Compound & Space group & System & Functional & Migration barrier [eV] \\
\hline
KTaOCl₄ & C2 & chlorine vacancy migration, ion charge: 2, path: the easiest & ML-r²SCAN on a learned potential's paths & 0.57 \\
HoScO₃ & Ibca & oxygen vacancy migration, ion charge: -2, path: the easiest & ML-r²SCAN on a learned potential's paths & 0.87 \\
Ba2MnTiO6 & R3m & Mn migration by the vacancy mechanism, charge: 2, path: the easiest & ML-r²SCAN on a learned potential's paths & 3.06 \\
MgS & F4̄3m & magnesium vacancy migration, ion charge: 2, path: the easiest & ML-HSE06 on a learned potential's paths & 0.83 \\
Ni₅Zn₂ & Ibam & nickel vacancy migration, path: the easiest & ML-r²SCAN on a learned potential's paths & 0.97 \\
Ba2NiUO6 & Fm-3m & Ni migration by the interstitial mechanism, charge: 2, path: the easiest & ML-r²SCAN on a learned potential's paths & 1.13 \\
BaSrCu₂S₃ & I2₁2₁2₁ & sulfur vacancy migration, ion charge: -2, path: the easiest & ML-r²SCAN on a learned potential's paths & 0.98 \\
YScPa₂O₈ & P4/mmm & oxygen vacancy migration, ion charge: -2, path: the easiest & ML-r²SCAN on a learned potential's paths & 0.58 \\
In3AlAs4 & P-43m & Al migration by the interstitial mechanism, charge: 3, path: the easiest & ML-r²SCAN+rVV10 on a learned potential's paths & 1.26 \\
Mg₅HgGe₂O₁₀ & Cm & magnesium vacancy migration, ion charge: 2, path: the easiest & ML-HSE06 on a learned potential's paths & 1.14 \\
ScNbO₄ & P2/c & oxygen vacancy migration, ion charge: -2, path: the easiest & ML-HSE06 on a learned potential's paths & 1.03 \\
ScAlN₂ & Pmc2₁ & nitrogen vacancy migration, ion charge: -3, path: the easiest & ML-HSE06 on a learned potential's paths & 1.53 \\
TaMn₃Br₂Cl₈ & P4̄2m & diffusion of interstitial chlorine, ion charge: 1, path: the easiest & ML-HSE06 on a learned potential's paths & 0.36 \\
Li12Mg5Zn4S15 & Imm2 & Li migration by the vacancy mechanism, charge: 2, path: the easiest & ML-r²SCAN+rVV10 on a learned potential's paths & 0.65 \\
SnGeO3 & P4mm & Sn migration by the vacancy mechanism, charge: 2, path: the easiest & ML-r²SCAN on a learned potential's paths & 1.66 \\
MgZnTe₂ & P4̄m2 & diffusion of interstitial tellurium, path: the easiest & ML-r²SCAN+rVV10 on a learned potential's paths & 0.19 \\
MnCd₃Te₄ & P4̄3m & diffusion of interstitial tellurium, path: the easiest & ML-r²SCAN+rVV10 on a learned potential's paths & 0.23 \\
BaLaBSe4 & C2/m & Ba migration by the vacancy mechanism, charge: 2, path: the easiest & ML-r²SCAN+rVV10 on a learned potential's paths & 0.93 \\
HfSe₂S & P1̄ & diffusion of interstitial selenium, ion charge: 2, path: the easiest & ML-HSE06 on a learned potential's paths & 0.60 \\
CaS2O3·6H2O & P-1 & S migration by the interstitial mechanism, charge: 2, path: the easiest & ML-HSE06 on a learned potential's paths & 0.58 \\
La₆InGaO₁₂ & Cmc2₁ & lanthanum vacancy migration, ion charge: 3, path: the easiest & ML-r²SCAN on a learned potential's paths & 1.94 \\
Mg₂CoGe & F4̄3m & magnesium vacancy migration, path: the easiest & ML-r²SCAN on a learned potential's paths & 0.39 \\
Co2MnS4 & Fd-3m & Mn migration by the interstitial mechanism, charge: 3, path: the easiest & ML-r²SCAN+rVV10 on a learned potential's paths & 0.89 \\
LaW3 & Fm-3m & W migration by the vacancy mechanism, path: the easiest & ML-r²SCAN on a learned potential's paths & 1.72 \\
BaDyNaSe3 & Cmcm & Na migration by the interstitial mechanism, charge: 1, path: the easiest & ML-r²SCAN+rVV10 on a learned potential's paths & 0.46 \\
Sr₃NdMn₂W₂O₁₂ & P1 & oxygen vacancy migration, ion charge: -2, path: the easiest & ML-r²SCAN+U on a learned potential's paths & 1.10 \\
ZnGa₂SiO₆ & Fdd2 & oxygen vacancy migration, ion charge: -2, path: the easiest & ML-r²SCAN on a learned potential's paths & 1.04 \\
SmMnB₂F₂ & Pbam & diffusion of interstitial boron, path: the easiest & ML-r²SCAN on a learned potential's paths & 1.15 \\
SrMg₂Cu₂NiTe₇ & I4̄2m & copper vacancy migration, ion charge: 1, path: the easiest & ML-HSE06 on a learned potential's paths & 0.55 \\
Ruddlesden-Popper Ba₂ZrS₄ & - & diffusion of interstitial sulfur, path: the easiest & ML-r²SCAN+rVV10 on a learned potential's paths & 0.50 \\
Hf₆Tl₂Cd₄CN₂ & P3m1 & diffusion of interstitial nitrogen, path: the easiest & ML-r²SCAN on a learned potential's paths & 1.38 \\
CaPd₃Sb₂ & C2/m & palladium vacancy migration, path: the easiest & ML-r²SCAN on a learned potential's paths & 0.94 \\